Estimated by a model fitted to DFT

Crystal; Space group; Case; Functional; Result
tetragonal SrTiO3; I4/mcm; As on Ti's site next to Cl on O's site; ML-predicted HSE06; binding energy (positive if they attract) (Fermi level at the conduction band's bottom) 0.22 eV
GaInO4Zn; P2/m; defect pair of Ge replacing In and a Zn-on-O antisite defect, ordered alloy; ML-predicted HSE06; binding energy (positive if they attract) (Ge_In(+1) + Zn_O(+2) → Ge_In–Zn_O(+3)) 0 eV
α-quartz SiO2; P3221; Al on Si's site next to interstitial O; estimated HSE06; binding energy (positive if they attract) (Al_Si(-1) + O_i(-2) → Al_Si–O_i(-3)) -1.47 eV
wurtzite AlN; P63mc; P on N's site next to Si on Al's site; surrogate HSE06; binding energy (positive if they attract) (between neutral defects) 0.43 eV